Task: estimate the ML-DFT (r2SCAN) result for half-Heusler HoPtSb.
Answer: largest longitudinal g 19 mV m/N

Q: What does ML-DFT (r2SCAN) give for monoclinic Sr6Y2Al4O15 (space group C2)?
A: The largest longitudinal g is 22 mV m/N.

Q: What does ML-r2SCAN+rVV10 and r2SCAN give for BaSe2O (space group P-421m)?
A: The largest longitudinal g is 67 mV m/N.

Q: What does ML-DFT (r2SCAN) give for triclinic Y4Ga2Ag2SnS12 (space group P1)?
A: The largest longitudinal g is 105 mV m/N.

Q: What does ML-r2SCAN+U and HSE06 give for Sr15Hf5Mo4W6O45 (space group C2)?
A: The largest longitudinal g is 11 mV m/N.

Q: What does ML-DFT (r2SCAN) give for cubic Mg3ZnTe4 (space group P-43m)?
A: The largest longitudinal g is 36 mV m/N.

Task: estimate the ML-DFT (r2SCAN) result for tetragonal MgZnSi2P4 (space group I-4).
Answer: largest longitudinal g 7 mV m/N

Task: estimate the ML-DFT (r2SCAN) result for rhombohedral BiNi2InO6 (space group R3).
Answer: largest longitudinal g 33 mV m/N

Task: estimate the ML-DFT (r2SCAN) result for cubic Ba2ClF3 (space group P213).
Answer: largest longitudinal g 56 mV m/N

Task: estimate the ML-DFT (r2SCAN) result for orthorhombic Fe3TaSe2S2 (space group Cmm2).
Answer: largest longitudinal g 57 mV m/N

Task: estimate the ML-r2SCAN+rVV10 and r2SCAN result for orthorhombic Sr2ScCoS5 (space group Cmc21).
Answer: largest longitudinal g 67 mV m/N

Q: What does ML-DFT (r2SCAN) give for Na4Ga3Si3O12Cl sodalite?
A: The largest longitudinal g is 79 mV m/N.

Task: estimate the ML-r2SCAN+rVV10 and r2SCAN result for AgAuGa2S4 (space group I-4).
Answer: largest longitudinal g 71 mV m/N

Task: estimate the ML-r2SCAN+U and HSE06 result for orthorhombic Ga4Ni2Sb2O11 (space group P21212).
Answer: largest longitudinal g 11 mV m/N

Task: estimate the ML-DFT (r2SCAN) result for monoclinic Y2Li2SeS3 (space group Cm).
Answer: largest longitudinal g 25 mV m/N

Task: estimate the ML-r2SCAN+U and HSE06 result for monoclinic Sr3Cr2SiO9 (space group C2).
Answer: largest longitudinal g 16 mV m/N

Task: estimate the ML-DFT (r2SCAN) result for monoclinic Sr3CaCe4O12 (space group Pm).
Answer: largest longitudinal g 16 mV m/N

Q: What does ML-DFT (r2SCAN) give for monoclinic Sc2Rb2SeS3 (space group Cm)?
A: The largest longitudinal g is 30 mV m/N.

Task: estimate the ML-r2SCAN+rVV10 and r2SCAN result for orthorhombic Ag2GeSe2S (space group Cmc21).
Answer: largest longitudinal g 56 mV m/N

Task: estimate the ML-DFT (r2SCAN) result for trigonal CuZn3O4 (space group P3m1).
Answer: largest longitudinal g 82 mV m/N

Q: What does ML-DFT (r2SCAN) give for tetragonal Nb9VO25 (space group I-4)?
A: The largest longitudinal g is 9 mV m/N.

Q: What does ML-DFT (r2SCAN) give for triclinic Cu4Sb3AlS8 (space group P1)?
A: The largest longitudinal g is 40 mV m/N.

Q: What does ML-r2SCAN+rVV10 and r2SCAN give for trigonal LiCu2NbS4 (space group P31)?
A: The largest longitudinal g is 57 mV m/N.

Task: estimate the ML-r2SCAN+rVV10 and r2SCAN result for monoclinic potassium tetraiodozincate (K2ZnI4) (space group P21).
Answer: largest longitudinal g 266 mV m/N

Task: estimate the ML-DFT (r2SCAN) result for orthorhombic Ga4SnO7 (space group Pmn21).
Answer: largest longitudinal g 211 mV m/N

Task: estimate the ML-DFT (r2SCAN) result for Ta9SbO25 (space group I-4).
Answer: largest longitudinal g 6 mV m/N

Q: What does ML-DFT (r2SCAN) give for CuAlTeS (space group Cc)?
A: The largest longitudinal g is 16 mV m/N.

Q: What does ML-r2SCAN+rVV10 and r2SCAN give for tetragonal Sr2Ca2BiSbO (space group I4mm)?
A: The largest longitudinal g is 41 mV m/N.

Q: What does ML-DFT (r2SCAN) give for orthorhombic ScBS3 (space group Pna21)?
A: The largest longitudinal g is 26 mV m/N.

Q: What does ML-DFT (r2SCAN) give for orthorhombic Fr2LaInO5 (space group Cmc21)?
A: The largest longitudinal g is 48 mV m/N.

Q: What does ML-r2SCAN+rVV10 and r2SCAN give for triclinic SrAg2SnSe3S (space group P1)?
A: The largest longitudinal g is 74 mV m/N.

Task: estimate the ML-r2SCAN+rVV10 and r2SCAN result for tetragonal Cd2SnSe4 (space group I-4).
Answer: largest longitudinal g 75 mV m/N